Surrogate-model predictions for real and hypothetical materials.

compound  symmetry  theory  energy separation to the next conduction band [eV]
AlBa7H7N8  P-3m1, no. 164  ML-r2SCAN meta-GGA  0.1
LaBi3Se6  Immm  ML-r2SCAN+rVV10  0.1
C16H11BrO  Pc, no. 7  ML-r2SCAN+rVV10  0.0
Tl3VSe2S2  Fmm2  ML-r2SCAN+rVV10  0.1
Ca2Ag3Hg3F13 (calcium silver mercury fluoride)  P213, no. 198  ML-r2SCAN meta-GGA  1.5
NaHg3Cl7 (sodium mercury chloride)  P21212, no. 18  ML-r2SCAN+rVV10  0.7
VNbTe2Cl6O2F8  Cm, no. 8  ML-r2SCAN+rVV10  0.0
ordered KMg2Zn0.8Cd1.2Sb3  P-1, no. 2  ML-r2SCAN+rVV10  0.2
ZrMgGeO5  C2/c, no. 15  ML-r2SCAN meta-GGA  0.9
Sr5N4 (strontium nitride)  Pnma, no. 62  ML-r2SCAN+rVV10  0.1
Ca2SnSe4  Pnma  ML-r2SCAN+rVV10  0.0
Cs2TeI2Br4  I4/mmm, no. 139  ML-r2SCAN+rVV10  1.0
Li9MoN5 (lithium molybdenum nitride)  P-1, no. 2  ML-r2SCAN meta-GGA  0.1
AgNdGeO4  P4/nmm  ML-r2SCAN meta-GGA  1.4
Ca2SiCr8O28  P21/c, no. 14  ML-r2SCAN meta-GGA  0.0
potassium hexabromoselenate(IV) (K2SeBr6)  P1, no. 1  ML-r2SCAN+rVV10  0.6
BiYS3 (bismuth yttrium sulfide)  P21/m, no. 11  ML-r2SCAN+rVV10  0.4
C16H10Cl2N2O4  P21/c  ML-r2SCAN+rVV10  0.0
Tl2CdPbCl6 (thallium cadmium lead chloride)  P21/c, no. 14  ML-r2SCAN+rVV10  0.2
ordered PbZr0.25Ti0.75O3  I4mm, no. 107  ML-r2SCAN+rVV10  0.3
KPbF5 (potassium lead fluoride)  C2/c, no. 15  ML-r2SCAN meta-GGA  1.3
Rb2Sr2UO6 (rubidium strontium uranium oxide)  C2/m, no. 12  ML-r2SCAN+rVV10  0.6
K2Pt3S4 (potassium platinum sulfide)  Fmmm, no. 69  ML-r2SCAN+rVV10  0.3
Mg4HfN4  P-3  ML-r2SCAN meta-GGA  1.3
SrSP  C2/m, no. 12  ML-r2SCAN+rVV10  0.7
CsPdPaS3  P21/c  ML-r2SCAN+rVV10  0.0
KNb(VO4)2  C2/c  ML-r2SCAN meta-GGA  0.1
BiAuF6 (bismuth gold fluoride)  P41212, no. 92  ML-r2SCAN meta-GGA  0.0
C12H8N2O4Se2  C2/c, no. 15  ML-r2SCAN+rVV10  0.0
K3ZnF5 (potassium zinc fluoride)  I4/mcm, no. 140  ML-r2SCAN meta-GGA  2.4
Se3H8O6P2Mg  P21/c, no. 14  ML-r2SCAN+rVV10  0.1
C13H13NO  P-1, no. 2  ML-r2SCAN meta-GGA  0.1